Surrogate-model predictions for materials that may not exist

hexagonal CaIn2P2(0001) covered by cubic ZrO2(111) by ML-r2SCAN+rVV10 with HSE06 band edges → valence band offset of ZrO2 with respect to CaIn2P2 -3.80 eV
P63/mmc Zr2InN(0001) on P4/nmm ThOS(001) by ML-r2SCAN+rVV10 with HSE06 band edges (remark: this method failed a lab check) → n-type SBH -0.38 eV
Mg-Ni-Rh-Sn compound MgNiRhSn (F-43m), (311) face by ML-r2SCAN → surface energy per unit area 1.35 J/m2
C7H5IO (P212121), (100) surface by ML-r2SCAN → ionization energy 5.45 eV
a-Zn0.69Ga0.31O1.15 by ML-r2SCAN+rVV10 (remark: a learned potential made the glass) → elastic modulus (E) 92 GPa
Ba3Fe2O5F2 (I2_13) by ML-r2SCAN+U → G 32.6 GPa
PtSnO4 (Pmn21), interstitial Pt by ML-HSE06 (remark: further charges may be stable) → charge-state transition level (1+/0) referenced to the VBM 1.92 eV
CaAl2CO2 (P-3m1) by ML-r2SCAN+U → effective mass of a hole (m*_h) 0.88 m₀
Ho8Cr7WO32 (I222) by ML-r2SCAN+U → bulk elastic modulus 146 GPa
Ga2Mo3O12 (Pbcn), F on O's site by ML-r2SCAN with HSE06 band edges (remark: further charges may be stable) → charge-state transition level (1+/0) referenced to the VBM 3.78 eV
amorphous silicon yttrium oxynitride (Y/(Si+Y) = 0.44, N/(N+O) = 0.57) by ML-r2SCAN+rVV10 (remark: a learned potential made the glass) → elastic modulus (E) 137 GPa
zinc-blende MgS(100) covered by tetragonal TiAl3(001) by ML-r2SCAN+rVV10 with HSE06 band edges (remark: this method failed a lab check) → n-type SBH 1.52 eV